# A fitted model's guesses for materials that may not exist (not simulated directly)

According to ML-r2SCAN meta-GGA, Ti₂PdCu (P4/mmm, No. 123) has a shear modulus of 51 GPa. According to ML-r2SCAN meta-GGA, Bi3InTe6 (R3m) (remark: without LO-TO splitting) has a highest zone-center phonon of 156 cm⁻¹.